| Crystal | Functional | Remark | Electron barrier [eV] |
|---|---|---|---|
| BiSe2(100) covered by NiSi(001) | ML-r2SCAN+rVV10 with HSE06 band edges | this method failed a lab check | 0.46 |